{"formula": "AsS6Y3", "sg": "Pmc21", "xc": "ML-r²SCAN+rVV10 and r²SCAN", "electron-polaron binding energy Eb [meV]": 52}
{"formula": "ordered BaSe0.5S0.5", "sg": "P-4m2", "xc": "ML-r2SCAN", "electron-polaron binding energy Eb [meV]": 59}
{"formula": "LaTm9Sb2Se12S6", "sg": "Cc", "xc": "ML-r2SCAN", "electron-polaron binding energy Eb [meV]": 44}
{"formula": "B4F2O6Sr", "sg": "P-1", "xc": "ML-r2SCAN", "electron-polaron binding energy Eb [meV]": 204}
{"formula": "O4Sr2", "sg": "C2/m", "xc": "ML-r2SCAN", "electron-polaron binding energy Eb [meV]": 191}
{"formula": "CaO6SnTe", "sg": "P312", "xc": "ML-r2SCAN", "electron-polaron binding energy Eb [meV]": 124}
{"formula": "CaGa3LaOSe6", "sg": "P21", "xc": "ML-r2SCAN", "electron-polaron binding energy Eb [meV]": 34}
{"formula": "O2RaZn", "sg": "P3121", "xc": "ML-r2SCAN", "electron-polaron binding energy Eb [meV]": 85}
{"formula": "Cd7CoPb7S15", "sg": "P-1", "xc": "ML-r2SCAN", "electron-polaron binding energy Eb [meV]": 66}
{"formula": "PuBr3·6H2O", "sg": "P2/c", "xc": "ML-r2SCAN", "electron-polaron binding energy Eb [meV]": 222}
{"formula": "BCa3I3NSb", "sg": "R32", "xc": "ML-r²SCAN+rVV10 and r²SCAN", "electron-polaron binding energy Eb [meV]": 54}
{"formula": "BaRaS2", "sg": "C2/c", "xc": "ML-r²SCAN+rVV10 and r²SCAN", "electron-polaron binding energy Eb [meV]": 73}
{"formula": "La3VO7", "sg": "P-1", "xc": "ML-r2SCAN", "electron-polaron binding energy Eb [meV]": 356}
{"formula": "BiCaNaO6W", "sg": "Pna21", "xc": "ML-r2SCAN", "electron-polaron binding energy Eb [meV]": 240}
{"formula": "Ag2GeIn2S6", "sg": "Cc", "xc": "ML-r2SCAN", "electron-polaron binding energy Eb [meV]": 18}
{"formula": "GeLi2O4Ra", "sg": "Pna21", "xc": "ML-r2SCAN", "electron-polaron binding energy Eb [meV]": 129}
{"formula": "AlGe3N5", "sg": "Pmn21", "xc": "ML-r2SCAN", "electron-polaron binding energy Eb [meV]": 56}
{"formula": "PrS6Tm3", "sg": "P21/m", "xc": "ML-r2SCAN", "electron-polaron binding energy Eb [meV]": 58}
{"formula": "AgF6InMg", "sg": "P-31c", "xc": "ML-r2SCAN", "electron-polaron binding energy Eb [meV]": 160}
{"formula": "InSi3S7", "sg": "C2", "xc": "ML-r²SCAN+rVV10 and r²SCAN", "electron-polaron binding energy Eb [meV]": 60}
{"formula": "GdO12P4Rb", "sg": "P21/c", "xc": "ML-r2SCAN", "electron-polaron binding energy Eb [meV]": 335}
{"formula": "Ba4Mn2O10Pt", "sg": "Cmce", "xc": "ML-r2SCAN", "electron-polaron binding energy Eb [meV]": 225}
{"formula": "LuO48Tl7Tm21Y3", "sg": "P1", "xc": "ML-r2SCAN", "electron-polaron binding energy Eb [meV]": 124}
{"formula": "Ca(N3)2", "sg": "P21/m", "xc": "ML-r2SCAN", "electron-polaron binding energy Eb [meV]": 177}